Within ML-r²SCAN, Y5Ru4Sn in P4/mmm is found to have an ε_2 at 633 nm of 14.5.

Pr3CoC4 in C2/m was studied in ML-r²SCAN, where its ε_2 at 633 nm equals 13.6.

CaBaMg4Pt2 in Amm2 was studied in ML-r²SCAN, where its ε_2 at 633 nm equals 11.2.

Mn2Ni9Ir in P4/mmm was studied in ML-r²SCAN, where its ε_2 at 633 nm equals 26.9.

Within ML-r²SCAN, YbCu3Bi3As in Cmcm is found to have an ε_2 at 633 nm of 18.6.

Within ML-r²SCAN, Ba2La8In4NiAu7 in Fmmm is found to have an ε_2 at 633 nm of 16.5.

V3Rh4Ga7 in P1 was studied in ML-r²SCAN, where its ε_2 at 633 nm equals 23.4.

Within ML-r²SCAN, Nb2AuPb in P4/mmm is found to have an ε_2 at 633 nm of 20.8.